Estimated by a model fitted to DFT

compound	space group	case	theory	result
rhombohedral LaAlO₃	R-3c, rhombohedral	defect pair of Al-site Cd and La-site C (CdAl–CLa)	surrogate HSE	association energy ((C_La-Cd_Al)• from C_La• + Cd_Al×, positive if bound) 1.05 eV
β-Si₃N₄	-	defect pair of Si-site Sc and Si-site Ga (ScSi–GaSi)	estimated HSE	association energy ((Ga_Si-Sc_Si)• from Ga_Si× + Sc_Si•, positive if bound) 0.42 eV
fluorite CaF₂	-	defect pair of Ca-site Y and Ca-site Al (YCa–AlCa)	surrogate HSE	association energy ((Al_Ca-Y_Ca)•• from Al_Ca• + Y_Ca•, positive if bound) -0.12 eV
wurtzite AlN	-	defect pair of Al-site Fe and Al-site Ca (FeAl–CaAl)	ML-estimated HSE	association energy (neutral defects, positive if bound) 0.44 eV
theta-Al₂O₃	-	defect pair of Al-site W and Al-site Ga (WAl–GaAl)	surrogate HSE	association energy (Fermi energy at the valence band edge, positive if bound) -0.12 eV
monoclinic HfO₂	-	defect pair of Hf-site C and Hf-site B (CHf–BHf)	ML-predicted HSE	association energy ((B_Hf-C_Hf)••• from B_Hf• + C_Hf••, positive if bound) 1.63 eV
bixbyite In2O3	Ia-3	Hf on In's site next to Mn on In's site	ML-estimated HSE	association energy ((Hf_In-Mn_In)••• from Hf_In• + Mn_In••, positive if bound) -0.58 eV
monoclinic ZrO₂	P2₁/c, monoclinic	defect pair of Zr-site Sc and Zr-site In (ScZr–InZr)	estimated HSE	association energy ((In_Zr-Sc_Zr)× from In_Zr× + Sc_Zr×, positive if bound) 1.02 eV
cubic Y₂O₃	-	defect pair of the vanadium interstitial and the N interstitial	estimated HSE	association energy ((Nᵢ-vanadiumᵢ)× from Nᵢ′ + vanadiumᵢ•, positive if bound) 1.79 eV
wurtzite GaN	P63mc	Nb on Ga's site next to interstitial Li	surrogate HSE	association energy ((Nb_Ga-Liᵢ)••• from Nb_Ga•• + Liᵢ•, positive if bound) -0.79 eV
quartz (SiO₂)	P3₂21, trigonal	defect pair of the Li interstitial and Si-site Sr (Liᵢ–Sr_Si)	estimated HSE	association energy ((Sr_Si-Liᵢ)′ from Sr_Si′′ + Liᵢ•, positive if bound) 2.87 eV
rutile GeO2	P42/mnm	Ga on Ge's site next to interstitial Cr	ML-HSE	association energy ((Ga_Ge-Crᵢ)• from Ga_Ge′ + Crᵢ••, positive if bound) 1.13 eV